# Output of a DFT surrogate for materials that may not exist

Formula, Symmetry, System, Functional, Remark, Result
Zn, No. 191, dilute Ba dopant, ML-r2SCAN, -, enthalpy of solution from the pure element 2.02 eV
a-InGaHfOx (In:Ga:Hf = 42:31:27), -, -, ML-r2SCAN, a learned potential made the glass, static dielectric constant ε0 15.6
interface between Pt (001) and anti-rutile-structured Ti2N (110), -, -, ML-r²SCAN+rVV10, this method failed a lab check, work of separation 4.96 J/m²
BaSb2Ga4O12(001) surface, No. 15, from the bulk band edges, ML-r2SCAN, -, ionisation energy 6.89 eV
NbLi3O4(110) surface, No. 15, from the bulk band edges, ML-r2SCAN, -, ionisation energy 6.32 eV
amorphous Zr66La25Sr9 oxynitride with 30% N, -, -, ML-r²SCAN+rVV10, a learned potential made the glass, dens. 5.56 g/cm3
Hf3N4, No. 220, Sc substitutional on Hf, ML-HSE06, further charges may be stable, E(0/−1) - E_VBM 0.00 eV
LaSe2, Pbcn, "(101) surface, from the bulk band edges", ML-HSE06, -, ionisation energy 4.80 eV
Au2MnF8, No. 14, -, ML-r²SCAN+U, -, mh 10.7 mₑ
RhRu3Y4(001) surface, No. 123, -, ML-r2SCAN, -, workfunction 3.45 eV
AsFeO4, P-1, "(010) surface, from the bulk band edges", ML-HSE06, -, ionisation energy 9.22 eV
SrWO4, I41/a, "Sr migration by the vacancy mechanism, charge: 2, path: the easiest", ML-r²SCAN on a learned potential's paths, -, migration barrier Em 1.83 eV
TaMnTe3 homobilayer, -, -, ML-r²SCAN+rVV10, this method failed a lab check, work of separation 0.327 J/m²
LaAsS3(110) surface, No. 33, from the bulk band edges, ML-HSE06, -, ionisation energy 5.52 eV
a-ScTaHfOx (Sc:Ta:Hf = 67:27:6), -, -, ML-r²SCAN+rVV10, a learned potential made the glass, formation energy per atom -3.57 eV atom⁻¹
V4Mo, I4/m, -, ML-r2SCAN, -, K0 187 GPa
V2NiBaO7, No. 9, -, ML-r2SCAN, -, clamped-ion permittivity ε∞ computed with the r2SCAN functional 4.11
ZnMgLi5As3, No. 8, temperature: 300, ML-r2SCAN, -, "average lattice thermal conductivity κL at 300 K without isotope scattering (Boltzmann transport equation, r2SCAN) 1.90 W/m-K"
monolayer WS2 on Bi(01-12), -, -, ML-r²SCAN+rVV10, -, unrelaxed W_sep 0.34 J/m²
WLa metallic glass (atomic ratio W:La = 60:40), -, -, ML-r2SCAN, a learned potential made the glass, dens. 11.27 g/cm3
CaBiTiP3O12, No. 2, -, ML-r2SCAN, -, predicted band gap 2.98 eV
NiDy3Ge2, No. 62, -, ML-r2SCAN, -, K0 82 GPa
amorphous Dy0.6La0.4O0.91N0.39/4H-SiC interface, -, -, ML-r²SCAN with hybrid band edges, a learned potential made the glass; this method failed a lab check; 4f levels left out, electron injection barrier -0.33 eV
YRh2Sb2, P4/nmm, (001) surface, ML-r2SCAN, -, workfunction 3.94 eV
ML SnS/Ta (110), -, -, ML-r²SCAN+rVV10, -, unrelaxed W_sep 4.64 J/m²
"a-Sb–Te–S (33 at.% Sb, 5 at.% Te and 62 at.% S)", -, -, ML-r²SCAN with HSE06's shift, a learned potential made the glass; this method failed a lab check, predicted Tauc bandgap Eg 1.57 eV
Nb3Ga/CdS (0001) metal-semiconductor junction, -, -, ML-r2SCAN, -, interface energy E_int -0.20 J/m²
V16Ni4Cd3SrO48, No. 5, -, ML-HSE06, -, predicted band gap 3.85 eV
amorphous S72Ti28 oxide, -, -, ML-r2SCAN, a learned potential made the glass, predicted bandgap energy with band tails included 2.63 eV
CrFe4W2O13, C2/c, -, ML-HSE06, -, optical dielectric constant 5.44
Fe4YGe2, No. 136, -, ML-r2SCAN, without LO-TO splitting, highest Γ-point phonon frequency 290 cm-1
WTiSrO6, No. 163, -, ML-r2SCAN, -, electron effective mass m* 4.3 mₑ